Wherever a method is named below, the value is a machine-learned estimate of what it would give, not a calculation or measurement. Some random noise has been added.

Result for an extra B atom between lattice sites at the buried interface of NiGe-covered Ge(001) (remark: an idealized interface), ML-predicted r2SCAN level, interface segregation energy: about -2.44 eV.
System: the B_i defect at the buried interface of Pt5Ga3 (relaxed from COD 1523253)-covered Si(001) (remark: an idealized interface); functional: ML-predicted r2SCAN; segregation energy: -3.3 eV.
With exchange and correlation described by ML-predicted r2SCAN, the interface segregation energy (lowest-energy interface site minus semiconductor bulk site) for one Cu atom in an interstitial position in the interfacial region of Nb3Ge/Si(001) (remark: an idealized interface) is -1.9 eV.
Checked the ML-predicted r2SCAN segregation energy (best interface site versus semiconductor bulk, negative values favour pile-up) for a single W interstitial at the Sr (fcc)/Si(001) interface (remark: an idealized interface) and got -2.14 eV.
ML-predicted r2SCAN segregation energy for substitutional Se at the junction of MoN and Si(110) (remark: an idealized interface): -1.8 eV.
At the ML-predicted r2SCAN level, the dopant segregation energy for the Se_Si substitutional defect sitting between the Er5Si3 film and the Si(001) surface (remark: an idealized interface) is -2.90 eV.
Applied to one Ta atom in an interstitial position at the interface of LaSn3 on Si(110) (remark: an idealized interface), ML-predicted r2SCAN gives the interfacial segregation energy as -2.49 eV.
The ML-predicted r2SCAN prediction for the interfacial segregation energy of the amorphous Al2Mg2O5/Si(001) interface with an interstitial B atom (remark: an idealized interface; a learned potential made the glass) is about -1.38 eV.
For an interstitial Ru atom at the interface that Si(111) forms with BaGe (relaxed from COD 2311050) (remark: an idealized interface), the solute segregation energy (energy with the dopant at its preferred interface site less that with it in the semiconductor) at the ML-predicted r2SCAN level of theory is about -1.0 eV.
Modelling the N_i defect sitting between the NbGe2 film and the Si(001) surface (remark: an idealized interface) with ML-predicted r2SCAN, one finds that the interface segregation energy (lowest-energy interface site minus semiconductor bulk site) is -1.36 eV.
